Rough figures, taken from calculations and perturbed at random.

Note on Au interstitial migration in bixbyite Sc2O3 (charge state -1) (remark: In r2SCAN a form with the displaced host atom further from the guest, or the host further rearranged, lies up to 0.8 eV below the lowest compact form): migration energy (Em) for three-dimensional transport with approximate DFT-HSE06 is 1.45 eV.
For the [1 0 0] migration barrier for migration of the La_Ti–V_Ti pair in anatase TiO2 (charge state -5), the approximate DFT-HSE06 value is 2.34 eV.
The short answer is that the approximate DFT-r2SCAN migration energy (Em) for three-dimensional transport for Ge migration by the interstitial mechanism in C (Fd-3m, diamond-cubic, charge 0, unpaired electrons: 2) (remark: If the spin changes on the way, to 0 unpaired electrons, the barrier in r2SCAN could be as low as 7.22 eV, or lower if opposite spins part; If the spin changes on the way, to 0 unpaired electrons, the barrier in HSE06 could be as low as 7.20 eV, or lower if opposite spins part) is about 7.49 eV.
The migration energy (Em) for three-dimensional transport that approximate DFT-HSE06 assigns to migration of the Sn_Sc–V_Sc pair in bixbyite Sc2O3 (charge state -2) is 2.85 eV.
Modelling S interstitial migration in monoclinic HfO2 (charge state -2) (remark: r2SCAN's barrier changed by +0.62 eV from the smaller supercell to the larger, so it may not be converged in the cell's size; The r2SCAN search in 240 sites also met a path whose top is at only about 1.2 eV) with approximate DFT-HSE06, one finds that the migration energy barrier Em parallel to the (1 0 0) plane is 1.74 eV.
The approximate DFT-r2SCAN number for the migration energy (Em) for three-dimensional transport of Cu interstitial migration in anatase TiO2 (charge state +2, unpaired electrons: 1) is 0.60 eV.
The approximate DFT-r2SCAN result for the [0 0 1] migration barrier of He interstitial migration in orthorhombic Si2N2O (charge state 0) is 0.23 eV.
For the migration energy (Em) for three-dimensional transport for Ga migration by the interstitial mechanism in LaAlO3 (R-3c, rhombohedral, charge +1), the approximate DFT-r2SCAN value is about 0.74 eV.
The value we adopt for the approximate DFT-r2SCAN migration energy barrier Em parallel to the (0 0 1) plane of Mn interstitial migration in hexagonal La2O3 (charge state +3, unpaired electrons: 4) (remark: The lowest form's or the saddle's largest moves, in the smaller cell and then in HSE06, add up to over 0.8 Å, so HSE06's value is less sure) is about 0.97 eV.
Method: approximate DFT-r2SCAN; property: migration energy (Em) for three-dimensional transport; structure: migration of the Zn_Rh–V_Rh pair in fcc Rh; value: 1.13 eV.
Method: approximate DFT-HSE06; property: [0 1 0] migration barrier; structure: Zn interstitial migration in θ-Al2O3 (charge state +2); value: 1.23 eV.
Approximate DFT-r2SCAN puts the migration energy (Em) for three-dimensional transport for Ge migration by the interstitial mechanism in Si (Fd-3m, diamond-cubic, charge 0) at 0.63 eV.
